Properties predicted by machine learning for real and hypothetical materials (not first-principles results)

Calculations on AlCu3GeS5 [No. 9] with ML-HSE06 hybrid DFT yield an estimated band-gap energy of 1.5 eV.
Calculations on Dy2AsSe [No. 59] with ML-r2SCAN+rVV10 yield a Drude plasma frequency of 4.5 eV.
With ML-r2SCAN meta-GGA, we obtain for amorphous Ti-B-Si-Ta alloy (15 at.% B, 12 at.% Si and 4 at.% Ta, balance Ti) (remark: a learned potential made the glass) a volumetric mass density of 5.0 g/cm³.
Calculations on the (01-11) surface plane of Mn4Ge4Pd [No. 164] with ML-r2SCAN meta-GGA yield a work function φ of 4.4 eV.